Machine-learning estimates for real and hypothetical materials (not first-principles results).

[ML-RPBE] BaLaW2ON5(0 2 1) surface (space group #8): adsorption energy of S by RPBE = -0.9 eV